Machine-learning estimates, not calculations

compound & case & theory & result \\
\hline
silicon & Ge on Si's site next to Pd on Si's site & estimated HSE06 & pair binding energy (Ge_Si(0) + Pd_Si(+2) → Ge_Si–Pd_Si(+2)) 0.04 eV \\
monoclinic HfO2 & Na atom at an interstitial site beside a N atom at an interstitial site & ML-HSE06 & pair binding energy at total charge +4 -0.19 eV \\